Estimated by a model fitted to DFT

4H-SiC, Ga at a C site paired with interstitial H; surrogate HSE06; binding energy at E_F = the conduction band's bottom: -0.38 eV
diamond-cubic Ge in Fd-3m, complex of Ag on the Ge site and an extra, interstitial Cu atom; ML-predicted HSE06 (remark: shallow levels aren't counted); position of the 0/-1 level above the VBM: 0.36 eV
GaSb, Hf atom at an interstitial site in charge state +2, zinc-blende; estimated r2SCAN; migration barrier: 1.61 eV
bixbyite In2O3 in Ia-3, Cu_In-Nb_In pair; surrogate HSE06 (remark: shallow levels aren't counted); transition level for +1/0 relative to the VBM: 1.11 eV
cubic Sc2O3 in Ia-3, Mn-on-Sc substitution with the N-on-O substitution as its nearest neighbour; ML-HSE06 (remark: shallow levels aren't counted); transition level above valence band (-2/-3): 5.1 eV
wurtzite GaN, I on N's site next to interstitial Ni; ML-predicted HSE06; fixed-charge binding energy for I_N(+2) + Ni_i(+2) → I_N–Ni_i(+4): -1.58 eV
CaF2 in Fm-3m, I hopping via vacancies, fluorite-type, on F's site, paired with a vacancy of F, charge +1; surrogate r2SCAN; migration enthalpy: 2.23 eV
α-Al2O3 in R-3c, one S atom in place of a host O atom as a nearest neighbour of Zr on the Al sublattice; surrogate HSE06 (remark: shallow levels aren't counted); energy of the 0/-1 transition below the conduction band bottom: 1.02 eV
sinoite (Si2N2O), Ag on the Si site paired with a Ni_i interstitial; ML-estimated HSE06; stabilization energy of the pair in Ag_Si(-1) + Ni_i(0) → Ag_Si–Ni_i(-1): 2.91 eV
InGaZnO4 in P2/m, Ca in place of one Ga atom paired with a Ga vacancy, an ordered alloy; ML-HSE06 (remark: shallow levels aren't counted); location of ε(0/-1) above the valence band edge: 1.37 eV
LaAlO3 in R-3c, S(i) carrying total charge 0, rhombohedral; surrogate r2SCAN; diffusion barrier: 1.14 eV
hexagonal La2O3, 1NN complex of substitutional Sr on the La site with Ga at a site normally held by O; ML-predicted HSE06; binding energy of the complex formed via Ga_O(-3) + Sr_La(-1) → Ga_O–Sr_La(-4): -0.28 eV
zircon-type ZrSiO4, one Ge atom in place of a host Si atom directly beside Ag occupying one Si site; ML-predicted HSE06; neutral binding energy: 0.12 eV
Mo, Nb on Mo moving with a neighbouring V_Mo, bcc; estimated r2SCAN; hopping barrier for long-range diffusion: 1.5 eV
CdTe in F-43m, Ta migration by the interstitial mechanism, zinc-blende, charge +1; ML-HSE06; migration barrier: 1.06 eV
monoclinic HfO2, complex of Mg replacing a Hf atom and an extra, interstitial O atom; ML-predicted HSE06 (remark: shallow levels aren't counted); ε(+1/0) measured down from the conduction band edge: 4.86 eV
HfZrO4 in Pc, P-on-Zr substitution as a nearest neighbour of La on the Zr sublattice, an ordered alloy; ML-predicted HSE06; binding energy of the pair in charge state 0: 0.68 eV
diamond cubic Si in Fd-3m, B on Si's site next to Ga on Si's site; ML-HSE06 (remark: shallow levels aren't counted); ε(0/-1) referenced to the valence band edge: 0.21 eV
anatase (TiO2), Si on Ti's site next to interstitial H; ML-estimated HSE06; charge-neutral pair binding energy: 0.24 eV
Y2O3, Na in interstitial configuration in charge state +1, bixbyite; ML-estimated HSE06; long-range migration barrier: 1.33 eV
2H-MoS2 in P63/mmc, nearest-neighbour configuration of interstitial Co and substitutional Sr on the Mo site; ML-predicted HSE06; complex binding energy for total charge 0: 0.78 eV
β-Si3N4, nearest-neighbour pair of one H atom in an interstitial position and one Zn atom in place of a host Si atom; ML-predicted HSE06 (remark: shallow levels aren't counted); transition level below conduction band (0/-1): 5.1 eV
tetragonal SrTiO3 in I4/mcm, Ca_Sr substitutional defect with one Si atom in place of a host O atom as its nearest neighbour; ML-HSE06 (remark: shallow levels aren't counted); transition level below conduction band (+2/0): 1.02 eV
wurtzite ZnO, C_O–V_O complex in charge state -2; ML-estimated r2SCAN; activation energy for migration: 2.76 eV
ZB GaAs, indium substituting for gallium next to lithium replacing a gallium atom; ML-estimated HSE06; binding energy (positive if they attract) (between neutral defects): 0.05 eV
Ag in Fm-3m, vacancy-mediated Au diffusion, fcc, on Ag's site, paired with a vacancy of Ag; ML-predicted r2SCAN; migration barrier: 0.71 eV
α-quartz SiO2, nearest-neighbor pair of tin substituting for silicon and beryllium on the silicon site; ML-estimated HSE06; complex binding energy for total charge -1: 0.4 eV
Y3Al5O12 in Ia-3d, C migration by the vacancy mechanism, garnet, on O's site, paired with a vacancy of O, charge +2; surrogate HSE06; diffusion barrier: 1.75 eV
GeO2, Mn(i) carrying total charge +1, α-quartz; surrogate r2SCAN; migration barrier: 0.27 eV
β-Ga2O3, 1NN complex of substitutional Cd on the Ga site with the S_O substitutional defect; ML-predicted HSE06; binding energy (positive if they attract) (Cd_Ga(-1) + S_O(+4) → Cd_Ga–S_O(+3)): 1.99 eV
cubic ZnTe, nearest-neighbor pair of a Mo_Zn substitution and In replacing a Zn atom; ML-HSE06 (remark: shallow levels aren't counted); location of ε(+2/+1) above the valence band edge: 0.37 eV
zinc-blende GaP in F-43m, I on the P sublattice directly beside the In_Ga substitutional defect; estimated HSE06 (remark: shallow levels aren't counted); ε(+2/0) above the valence band maximum: 1.85 eV